None of the values below was calculated or measured; each is a machine-learned estimate of what the named method would yield. Some random noise has been added.

Note that the estimated r²SCAN segregation energy (negative when the best interface site is more stable than a site inside the semiconductor) for aluminum on the Si sublattice where ZrCr2 meets Si(001) (remark: an idealized interface) is about -1.5 eV.
The estimated r²SCAN result for the solute segregation energy (energy with the dopant at its preferred interface site less that with it in the semiconductor) of bismuth substituting for Si at the interface of IrGa (relaxed from COD 1523837) on SiGe(110) (remark: an idealized interface) is about -1.5 eV.
At the estimated r²SCAN level, the dopant segregation energy (best interface site relative to the semiconductor interior, negative if the interface is preferred) for carbon substituting for Si at the interface of Si(001) with an overlayer of Mg (remark: an idealized interface) is -0.96 eV.
For reference, the estimated r²SCAN interface segregation energy (lowest-energy interface site minus semiconductor bulk site) for a single bismuth atom replacing Si at the SiGe(110) face beneath a layer of Gd3Si5 (AlB2 type with ordered vacancies) (remark: an idealized interface) is about -2.1 eV.
In the case of a single molybdenum interstitial at the interface between La (fcc) and Si(110) (remark: an idealized interface), the dopant segregation energy from estimated r²SCAN is -2.1 eV.
In the estimated r²SCAN description of the amorphous HfO1.22N0.52/SiGe(001) interface with boron at an interstitial site (remark: an idealized interface; a learned potential made the glass), the segregation energy (negative when the best interface site is more stable than a site inside the semiconductor) is about -3.4 eV.
For chlorine at an interstitial site at the buried interface of amorphous Hf0.5Zr0.5O1.45N0.36-covered Si(001) (remark: an idealized interface; a learned potential made the glass), the interfacial segregation energy (energy at the preferred interface site, taking the semiconductor interior as zero) at the estimated r²SCAN level of theory is about -3.56 eV.
Property: interfacial segregation energy (energy at the preferred interface site, taking the semiconductor interior as zero); system: the As_Si substitutional defect at an interface site in the amorphous Ga2O3/Si(001) stack (remark: an idealized interface; a learned potential made the glass); estimated r²SCAN value: -0.6 eV.
In the estimated r²SCAN description of the vanadium interstitial at an interface site in the NbO (relaxed from COD 1010410)/Ge(111) stack (remark: an idealized interface), the bulk-to-interface transfer energy (dopant energy at the best interface site minus that in the semiconductor) is -4.1 eV.
Going by estimated r²SCAN, the best-site segregation energy (interface minus semiconductor interior) for fluorine at an interstitial site at the interface between Au and Si(001) (remark: an idealized interface) should be -0.4 eV.
Question: For the B_i defect at the boundary between Si(001) and a film of amorphous Al2Hf2O7 (remark: an idealized interface; a learned potential made the glass), what is the minimum segregation energy (interface minus semiconductor interior, at the most favourable site) in estimated r²SCAN? Answer: -1.64 eV.
The estimated r²SCAN result for the interface segregation energy (referenced to the dopant inside the semiconductor, negative if the best interface site attracts it) of Sr on Ge(111) with the Zn_i defect at the interface (remark: an idealized interface) is -0.8 eV.
Using estimated r²SCAN, we find that the segregation energy (energy change on moving the dopant from inside the semiconductor to its most stable interface site) for the Al/Ge(001) interface with substitutional magnesium (remark: an idealized interface) is about -1.02 eV.
